crystal & symmetry & system & theory & result \\
\hline
Ta5Ti2Co4N9 & P-1 & - & ML-DFT-PBEsol & ρ_calc 11.2 g/cm3 \\
HfTi8Ga2C3N3 & P31m, no. 157 & - & ML-DFT-r2SCAN & phonon free energy F_ph(1000 K) -205 meV per atom \\
Mg2PaN3 & Immm, no. 71 & - & ML-r²SCAN shifted to the HSE06 gap & ideal solar conversion efficiency of a 0.5 micron thick PV cell without phonon-assisted absorption 1.9 % \\
BaY2CoS5 & I4/mcm, no. 140 & temperature: 300 K & ML-DFT-r2SCAN & heat-capacity-weighted phonon–phonon linewidth in per cent of frequency 3.29 \\
PH10NO2F12 & P21/m, no. 11 & - & ML-DFT-r2SCAN & r2SCAN gap without SOC 5.68 eV \\
Li4Mn2Cr3CoO11 & C2, no. 5 & - & ML-r²SCAN+U & position of the strongest infrared absorption band 466 cm^-1 \\
BaCaAuSb & F-43m & - & ML-r²SCAN+rVV10 shifted to the HSE06 gap & optical absorption edge at 10 μm⁻¹ (direct transitions only) 1.11 eV \\
BaGe2O5 & P-1, no. 2 & - & ML-DFT-r2SCAN & net magnetic moment μ 0.000 μB/atom \\
Na3MnV(PO4)2F2 & P-1, no. 2 & - & ML-DFT-HSE06 & predicted minimum direct band gap 2.77 eV \\
Mg3Y7 & C2/m & - & ML-DFT-r2SCAN & interband contribution to ε_2 at 3 eV 8.4 \\
BaTl2As2O7 & R32 & - & ML-DFT-r2SCAN & Fröhlich coupling constant α for electrons 5.6 \\
Sc6Ru5Al7 & P63/mcm & - & ML-DFT-r2SCAN & wavelength of the reflectance dip 507 nm \\
Cs2PbO2Br4 & C2/m, no. 12 & - & ML-r²SCAN+rVV10 & ω_max 965 cm^-1 \\
CuGeGa5 & C2/c, no. 15 & - & ML-DFT-r2SCAN & electronic DOS at the Fermi energy 0.311 per eV per atom \\
Ac2NSF & I-4m2 & - & ML-r²SCAN+rVV10 shifted to the HSE06 gap & long-wavelength refractive index 2.25 \\
Ca2Mn3O8 & P63mc, no. 186 & - & ML-r²SCAN+U & splitting between the top valence band and the next same-spin band 0.010 eV \\